Estimates for ideal, clean interfaces

{"formula": "F-43m HoNiSb(110)/F-43m GaSb(110) interface", "xc": "surrogate r2SCAN+rVV10", "work of separation [J/m²]": 1.85}
{"formula": "I41/amd Mo2N(101) on Pm-3m Ni3Ge(111)", "xc": "surrogate r2SCAN+rVV10", "work of separation [J/m²]": 4.35}
{"formula": "Sn(100)/Sn-ended Ti2SnC(0001)", "xc": "surrogate r2SCAN+rVV10", "remark": "this method has passed no lab check, and failed one on pairs that react", "work of separation [J/m²]": 1.42}
{"formula": "P-3m1 NiTe2(0001)/P6_3/mmc BN(0001) interface", "xc": "surrogate r2SCAN+rVV10", "remark": "this method failed a lab check: work of separation", "work of separation [J/m²]": 0.31}
{"formula": "Ba(110)/Pd-ended PdCoO2(0001)", "xc": "surrogate r2SCAN+rVV10", "remark": "this method has passed no lab check, and failed one on pairs that react", "work of separation [J/m²]": 2.94}
{"formula": "Ni(111)/VSi2(0001)", "xc": "surrogate r2SCAN+rVV10", "remark": "this method has passed no lab check, and failed one on pairs that react", "work of separation [J/m²]": 4.71}
{"formula": "P213 CoSi(100) on Cmcm NiB(010)", "xc": "surrogate r2SCAN+rVV10", "work of separation [J/m²]": 2.92}
{"formula": "Cmcm Gd3NbO7(100)/P6_3/mmc LiO(11-20) interface", "xc": "surrogate r2SCAN+rVV10", "work of separation [J/m²]": 1.62}
{"formula": "Fm-3m Cu(100)/F-43m InP(100) interface", "xc": "surrogate r2SCAN+rVV10", "remark": "this method failed a lab check: work of separation", "work of separation [J/m²]": 2.58}
{"formula": "I4/m Zr5Te4(110) on Fm-3m LiF(100)", "xc": "surrogate r2SCAN+rVV10", "remark": "this method failed a lab check: work of separation", "work of separation [J/m²]": 0.35}
{"formula": "Pm-3m YPd3(100)/Fm-3m ThGe(100) interface", "xc": "surrogate r2SCAN+rVV10", "work of separation [J/m²]": 3.01}
{"formula": "Cd(0001) on Y2Si2O7(110) (thortveitite structure)", "xc": "surrogate r2SCAN+rVV10", "remark": "this method failed a lab check: a work of adhesion's change between two substrates", "work of separation [J/m²]": 0.56}
{"formula": "Fm-3m Au(100)/Pm-3n Mo3Si(110) interface", "xc": "surrogate r2SCAN+rVV10", "work of separation [J/m²]": 3.59}
{"formula": "P6_3/mmc Nb2GaC(10-10)/P6_3/mmc Nb2AlC(10-10) interface", "xc": "surrogate r2SCAN+rVV10", "work of separation [J/m²]": 4.68}
{"formula": "I4/mmm NbGa3(112)/Cmc2_1 ZrGeTe4(010) interface", "xc": "surrogate r2SCAN+rVV10", "remark": "this method failed a lab check: work of separation", "work of separation [J/m²]": 0.6}
{"formula": "P-3m1 Ti2O(10-10)/Fm-3m MgO(100) interface", "xc": "surrogate r2SCAN+rVV10", "remark": "this method failed a lab check: work of separation", "work of separation [J/m²]": 1.78}
{"formula": "Pnma MoGe2(001) on P4/mmm TiAl(101)", "xc": "surrogate r2SCAN+rVV10", "work of separation [J/m²]": 3.4}
{"formula": "Pm-3m Cu3Au(111)/P4_2/mnm MgF2(101) interface", "xc": "surrogate r2SCAN+rVV10", "remark": "this method failed a lab check: work of separation", "work of separation [J/m²]": 0.65}
{"formula": "Fm-3m LaH2(111)/P-3m1 CaZn2P2(0001) interface", "xc": "surrogate r2SCAN+rVV10", "remark": "this method failed a lab check: work of separation", "work of separation [J/m²]": 1.76}
{"formula": "P21 HfZrO4(001) [ferroelectric hafnia (100)] on P-3m1 CaZn2As2(0001)", "xc": "surrogate r2SCAN+rVV10", "work of separation [J/m²]": 0.99}
{"formula": "Pm-3m RuAl(111)/P6_3/mmc Os(10-11) interface", "xc": "surrogate r2SCAN+rVV10", "work of separation [J/m²]": 5.2}
{"formula": "Pnma MoGe2(100) on Fm-3m HoTe(100)", "xc": "surrogate r2SCAN+rVV10", "work of separation [J/m²]": 1.59}
{"formula": "P-3m1 CaZn2As2(0001)/Fm-3m K2PdCl6(111) interface", "xc": "surrogate r2SCAN+rVV10", "work of separation [J/m²]": 0.87}
{"formula": "Fd-3m La2Sn2O7(100)/P4/nmm SnO(001) interface", "xc": "surrogate r2SCAN+rVV10", "work of separation [J/m²]": 0.63}
{"formula": "Pnma IrGe(001)/Fm-3m Fe3Al(100) interface", "xc": "surrogate r2SCAN+rVV10", "work of separation [J/m²]": 3.74}
{"formula": "P6_3/mmc SrIn2P2(0001)/P4_2/mmc PtS(101) interface", "xc": "surrogate r2SCAN+rVV10", "work of separation [J/m²]": 1.87}
{"formula": "Pm-3m LuPd(100)/Cmcm YSi(111) interface", "xc": "surrogate r2SCAN+rVV10", "work of separation [J/m²]": 2.55}
{"formula": "Fm-3m Rh(111)/C2/c SrAl4O7(100) interface", "xc": "surrogate r2SCAN+rVV10", "remark": "this method failed a lab check: work of separation", "work of separation [J/m²]": 1.01}
{"formula": "Fm-3m BaF2(111)/R3m GeTe(11-20) interface", "xc": "surrogate r2SCAN+rVV10", "work of separation [J/m²]": 0.25}
{"formula": "Pm-3m CoAl(100)/P6_3/mmc Hf(0001) interface", "xc": "surrogate r2SCAN+rVV10", "work of separation [J/m²]": 6.46}
{"formula": "Cmc21 Ca3Ti2O7(100) on I41/a BaWO4(001)", "xc": "surrogate r2SCAN+rVV10", "work of separation [J/m²]": 1.15}
{"formula": "Pm-3m SrZrO3(100)/Fm-3m KBr(100) interface", "xc": "surrogate r2SCAN+rVV10", "work of separation [J/m²]": 0.45}